| crystal | space group | system | method | IP [eV] |
|---|---|---|---|---|
| (2 3 0)-oriented AlMg6SbTe7Zn surface | No. 31 | from the bulk band edges | ML-HSE06 | 5.8 |
| (1 0 0)-oriented CdFrNaSe2 surface | No. 81 | from the bulk band edges | ML-HSE06 | 5.1 |